README: all listed values are machine-learned estimates of what the stated method would give and should not be cited as calculations or measurements. Some random noise has been added.

In the ML-estimated HSE description of the (O_i–B_i) defect complex in cassiterite (SnO2), the binding energy (neutral pair from neutral constituents, energy released on pairing) is about 2.6 eV.
[ML-estimated r²SCAN] The film-substrate work of separation (including relaxation, with the impurity remaining on the surface where it is more stable) for AgMg(110) in contact with W2B(101) across an interface containing 8.2 Cl atoms per square nanometre (remark: not checked against measurements) is 0.29 J m-2.
For an adsorbed Cu atom and an added Ru atom on top of the layer on neighbouring sites in 1L WSe2 (remark: all defects neutral), the defect-defect binding energy expected from ML-estimated HSE is 3.0 eV.
For a system consisting of an interstitial Pt atom at the Si(110) face beneath a layer of ZrSi2 (remark: an idealized interface), the ML-estimated r²SCAN best-site segregation energy is -2.5 eV.
With exchange and correlation described by ML-estimated r²SCAN, the segregation energy (energy change on moving the dopant from inside the semiconductor to its most stable interface site) for an extra Sc atom between lattice sites at the junction of a-Ga0.9Al0.1O1.5 and Si(100) (remark: an idealized interface; a learned potential made the glass) is about -4.03 eV.
Within ML-estimated r²SCAN, the relaxed work of separation for an interface holding 2.1 Al atoms per square nanometre between NiAl(110) and ThO2(111) (remark: not checked against measurements) comes to 0.6 J m-2.
If ML-estimated HSE is used for a cluster of three C and one Al substituted next to a vacancy in diamond cubic Si (Fd-3m), the resulting cluster binding energy (isolated neutral vacancy and dopants minus the neutral cluster) is 2.7 eV.
The value we adopt for the ML-estimated r²SCAN segregation energy (best interface site versus semiconductor bulk, negative values favour pile-up) of Te on a host lattice site sitting between the Gd (hcp) film and the Si(100) surface (remark: an idealized interface) is -3.3 eV.
The entry for the defect in α-Ge made by adding a single C interstitial to the vacancy-centred MgV cluster (remark: all defects neutral) records the ML-estimated HSE stepwise interstitial binding energy as 4.3 eV.
With ML-estimated HSE, the neutral-pair binding energy for the nearest-neighbour pair of substitutional P on the Mo site and the H adatom in 1L MoTe2 is 1.4 eV.
Next is interstitial Pd next to interstitial Al in zincblende SiGe (ordered arrangement of the alloy atoms), where ML-estimated HSE puts the association energy for neutral pair from neutral constituents (positive if bound) at 1.1 eV.
The ML-estimated HSE data give the E_b (neutral defects, energy released on pairing) for a Cr-for-In substitution complexed with a Be-for-In substitution in indium phosphide (InP) as -0.2 eV.
For Br on As's site next to Sc on Ga's site in zinc-blende GaAs, we find the ML-estimated HSE binding energy of the complex for neutral defects (positive = bound) to be 0.8 eV.
For the total vacancy-dopant binding energy of the MgZn3V cluster in Si (remark: all defects neutral), ML-estimated HSE yields 6.6 eV.
ML-estimated HSE predicts the E_bind for neutral defects (positive = bound) for the complex formed by substitutional Bi on the Ge site and H at an interstitial site (Bi_Ge–H_i) in zinc blende Si0.5Ge0.5 (alloy with ordered site occupancy) to be about 0.6 eV.
With ML-estimated r²SCAN, the impurity-modified work of separation for Ag(111) on baddeleyite-type HfO2(001) with a sheet density of 8.2e14 Cl atoms per cm² between them (remark: not checked against measurements) is 0.2 J m-2.
